Approximate values from a learned model for materials that may not exist (not simulated directly).

Formula	Functional	Remark	Contact angle (CA) [degrees]
W(110) on CaTiO3(100) (orthorhombic perovskite structure)	ML-r2SCAN+rVV10	this method failed a lab check	119
calcium hexaboride-structured yttrium hexaboride (111) with a ruthenium aluminide (110) overlayer	ML-r2SCAN+rVV10	this method failed a lab check	88
rutile-structured osmium dioxide (110) with a tin (100) overlayer	ML-r2SCAN+rVV10	this method failed a lab check	0
Ga-terminated 211 MAX-structured Ti2GaC (0001) with a strontium (001) overlayer	ML-r2SCAN+rVV10	this method failed a lab check	0
rock salt-structured zirconium nitride (001) with a Cu3Au (111) overlayer	ML-r2SCAN+rVV10	this method failed a lab check	65
silicon carbide (110) (zinc blende type) with an osmium (0001) overlayer	ML-r2SCAN+rVV10	this method failed a lab check	84
indium oxide (11−20) (corundum type) with a tin (100) overlayer	ML-r2SCAN+rVV10	this method failed a lab check	47
tugarinovite-structured tungsten dioxide (111) with a rhodium (001) overlayer	ML-r2SCAN+rVV10	this method failed a lab check	98
In(101) on MoN(10−10) (δ-MoN structure)	ML-r2SCAN+rVV10	this method failed a lab check	0
Cu3Au(111) on NbN(110) (rock salt structure)	ML-r2SCAN+rVV10	this method failed a lab check	46
A-type sesquioxide-structured lanthanum oxide (0001) with a tungsten (110) overlayer	ML-r2SCAN+rVV10	this method failed a lab check	126
Sr-terminated orthorhombic perovskite-structured strontium hafnate (010) with an antimony (0001) overlayer	ML-r2SCAN+rVV10	this method failed a lab check	75
Sn-terminated orthorhombic perovskite-structured calcium stannate (010) with an iron (110) overlayer	ML-r2SCAN+rVV10	this method failed a lab check	95
fluorite-structured barium fluoride (111) with a bismuth (0001) overlayer	ML-r2SCAN+rVV10	this method failed a lab check	106
Ir(001) on PdSi(111) (MnP structure)	ML-r2SCAN+rVV10	this method failed a lab check	74
sinoite-structured disilicon dinitride oxide (010) with a cobalt aluminide (110) overlayer	ML-r2SCAN+rVV10	this method failed a lab check	101
TaN-terminated tantalum nitride (0001) (ε-TaN type) with a potassium (110) overlayer	ML-r2SCAN+rVV10	this method failed a lab check	1
MnP-structured palladium monosilicide (011) with a copper (111) overlayer	ML-r2SCAN+rVV10	this method failed a lab check	57
Ti-terminated tetragonal perovskite-structured lead titanate (100) with an AgMg (110) overlayer	ML-r2SCAN+rVV10	this method failed a lab check	77
rock salt-structured titanium carbide (110) with a rhodium (111) overlayer	ML-r2SCAN+rVV10	this method failed a lab check	19
zircon-structured hafnium silicate (100) with a CuPd (110) overlayer	ML-r2SCAN+rVV10	this method failed a lab check	119
Au(001) on Ta2O5(100) (B-type pentoxide structure)	ML-r2SCAN+rVV10	this method failed a lab check	123
Tl(0001) on Nb2O5(111) (B-type pentoxide structure)	ML-r2SCAN+rVV10	this method failed a lab check	86
thortveitite-structured scandium disilicate (110) with a scandium trialuminide (111) overlayer	ML-r2SCAN+rVV10	this method failed a lab check	117
rutile-structured tin dioxide (101) with a gold (111) overlayer	ML-r2SCAN+rVV10	this method failed a lab check	97
Zr-terminated aluminium diboride-structured zirconium diboride (0001) with a niobium (110) overlayer	ML-r2SCAN+rVV10	this method failed a lab check	46
ζ-Fe2N-structured divanadium carbide (110) with a copper (001) overlayer	ML-r2SCAN+rVV10	this method failed a lab check	38
wolframite-structured magnesium tungstate (010) with a titanium nitride (001) overlayer	ML-r2SCAN+rVV10	this method failed a lab check	124
B-terminated aluminium diboride-structured yttrium diboride (0001) with a palladium (111) overlayer	ML-r2SCAN+rVV10	this method failed a lab check	0
scheelite-structured YLF (112) with a zinc (0001) overlayer	ML-r2SCAN+rVV10	this method failed a lab check	118
N-terminated antiperovskite-structured Ti3AlN (001) with a cobalt aluminide (110) overlayer	ML-r2SCAN+rVV10	this method failed a lab check	79
ilmenite-structured magnesium titanate (10−14) with a CuAu (101) overlayer	ML-r2SCAN+rVV10	this method failed a lab check	114